Throughout this document, values are a machine-learned model's estimates of what the named functional would produce, not calculations or measurements. Some random noise has been added.

System: a vacancy of Cd next to N on Te's site in zinc-blende CdTe (F-43m); functional: ML-estimated HSE; binding energy (positive if they attract) (between neutral defects): -0.6 eV.
Checked the ML-estimated r²SCAN work of adhesion (energy per area to part the interface into relaxed surfaces, leaving the impurity where the energy is lower) for Pd(111) on MoB(112) with magnesium at 1/2 monolayer coverage where the two meet (remark: not checked against measurements) and got 2.17 J m-2.
The predicted relaxed separation energy per unit area for the K(110)/Ta-ended tungsten carbide-type TaN(0001) junction incorporating sulfur at an areal density of 12.6 nm^-2 (remark: this method has passed no lab check, and failed one on pairs that react), using ML-estimated r2SCAN+rVV10, is about 1.2 J m-2.
The ML-estimated HSE binding energy (positive if they attract) (between neutral defects) for the complex formed by silver in an interstitial position and tungsten in an interstitial position in A-La2O3 is about 0.72 eV.
For Cl on N's site next to interstitial N in wurtzite GaN (P63mc), the ML-estimated HSE binding energy E<sub>b</sub> (neutral pair from neutral constituents, positive means attraction) is about 1.8 eV.
